ML estimates for materials that may not exist (not simulated directly)

Cr4ReSi10 (I4/mmm, no. 139) by ML-r2SCAN => bulk elastic modulus 221 GPa
elemental iron (Im-3m, no. 229), Ti as a dilute alloying solute by ML-r2SCAN => heat of solution with respect to the pure elemental solute -0.6 eV
(101)-oriented Cu2NiIn surface (Pnma, no. 62) by ML-RPBE => O adsorption energy (RPBE) 0.6 eV
Ag3SbS4 (Pmn21, no. 31), manganese in an interstitial position (Mn_i) by an ML model of the study of a defect (r2SCAN, against HSE06's band edges) (remark: further charges may be stable) => defect formation energy at mid-gap under the most favorable growth conditions 1.2 eV
Cs2KCrCl6 (I-42m, no. 121) by ML-HSE06 => ε∞ 2.7
Ba3(BO3)As (P63/mmc), N on O's site by ML-r2SCAN with HSE06 band edges (remark: further charges may be stable) => acceptor level (-/0) above Ev 0.6 eV
(011)-oriented ordered Sn0.75Si0.25 surface (P-1, no. 2) by ML-r2SCAN => vacuum work function 4.4 eV
NiAlGe2 (P3m1, no. 156) by ML-r2SCAN => plasma frequency ωp 5.4 eV